## MnHf₄C₂ (#63)
ML-r2SCAN meta-GGA results
maximum plasma energy ħω_p: 3.19 eV

## Al₃MoZr₂ (#166)
ML-r2SCAN meta-GGA results
maximum plasma energy ħω_p: 3.88 eV

## V₄Ti₈ScHf₃ (#12)
ML-r2SCAN meta-GGA results
maximum plasma energy ħω_p: 2.24 eV

## VNb₃Ta₅N₇ (#115)
ML-r2SCAN meta-GGA results
maximum plasma energy ħω_p: 4.92 eV

## Ba3Te2Au4O6 (P4/nmm)
ML-r2SCAN+rVV10 results
maximum plasma energy ħω_p: 3.30 eV

## PdRhCo₆ (#123)
ML-r2SCAN meta-GGA results
maximum plasma energy ħω_p: 6.33 eV

## AuSc₄NSb (#10)
ML-r2SCAN meta-GGA results
maximum plasma energy ħω_p: 2.42 eV

## Sr8Tl3Cu3Ru3 (Imma)
ML-r2SCAN meta-GGA results
maximum plasma energy ħω_p: 2.57 eV

## Au₆YGe (#166)
ML-r2SCAN meta-GGA results
maximum plasma energy ħω_p: 5.28 eV

## Pt₂Rh₅Cr (#139)
ML-r2SCAN meta-GGA results
maximum plasma energy ħω_p: 6.92 eV

## ordered Y₂Se₀.₂₅S₀.₇₅ (#166)
ML-r2SCAN+rVV10 results
maximum plasma energy ħω_p: 2.12 eV

## Y3ZrO5 (P63/mcm)
ML-r2SCAN+rVV10 results
maximum plasma energy ħω_p: 3.45 eV